Estimated by a model fitted to DFT

When a cubic LuMg (110)/cubic PbSe (110) junction is calculated with ML-r²SCAN+rVV10 (remark: this method failed a lab check: work of separation), the interface separation energy is 1.81 J/m^2.

When Fm-3m TaC(100) on F-43m Li2AgSb(110) is calculated with ML-r²SCAN+rVV10 (remark: this method failed a lab check: work of separation), the interface separation energy is 1.16 J/m^2.

When a hexagonal SrAgP (0001)/trigonal CaCd2P2 (0001) junction is calculated with ML-r²SCAN+rVV10, the interface separation energy is 1.26 J/m^2.

We ran ML-r²SCAN+rVV10 on the MgGa2O4 (001) (spinel type)–Rh (111) interface (remark: this method failed a lab check: a work of adhesion's change between two substrates) and found that its work of interfacial separation per unit area is 1.18 J/m^2.

When a tetragonal FePd (101)/tetragonal In (101) junction is calculated with ML-r²SCAN+rVV10, the interface separation energy is 2.37 J/m^2.

We ran ML-r²SCAN+rVV10 on Pm-3n Cr3Si(111) on Im-3m W(100) and found that its interface separation energy is 6.12 J/m^2.

When R-3m Ti8C5(01-12) on P4/mmm BaNb7O9(001) is calculated with ML-r²SCAN+rVV10, the interface separation energy is 3.08 J/m^2.

When Fd-3m Ge(110) on I4/mmm Sr3Ti2O7(001) is calculated with ML-r²SCAN+rVV10, the interface separation energy is 0.77 J/m^2.

When an orthorhombic Cu3Ge (001)/rhombohedral NaN3 (11-20) junction is calculated with ML-r²SCAN+rVV10 (remark: this method failed a lab check: work of separation), the interface separation energy is 0.45 J/m^2.

We ran ML-r²SCAN+rVV10 on a tetragonal HgCdTe2 (100) [zincblende (110)]/orthorhombic CaSnO3 (001) junction and found that its interface separation energy is 0.56 J/m^2.

When a monoclinic HfTe3 (001)/tetragonal Gd2BiO2 (103) junction is calculated with ML-r²SCAN+rVV10, the interface separation energy is 0.77 J/m^2.

When a tetragonal Nb5Te4 (100)/cubic PbSe (110) junction is calculated with ML-r²SCAN+rVV10 (remark: this method failed a lab check: work of separation), the interface separation energy is 0.33 J/m^2.

We ran ML-r²SCAN+rVV10 on P-421m BaTe3(101) on P-3m1 AgScSe2(10-12) and found that its interface separation energy is 0.54 J/m^2.

We ran ML-r²SCAN+rVV10 on a rhombohedral Bi (0001)/tetragonal Sm2O2Te (103) junction (remark: this method failed a lab check: work of separation) and found that its interface separation energy is 0.39 J/m^2.

When a cubic Ni3Si (110)/tetragonal CuAl2 (110) junction is calculated with ML-r²SCAN+rVV10, the interface separation energy is 4.51 J/m^2.

We ran ML-r²SCAN+rVV10 on a cubic CaS (100)/tetragonal Cu2HgGeS4 (110) junction and found that its interface separation energy is 0.57 J/m^2.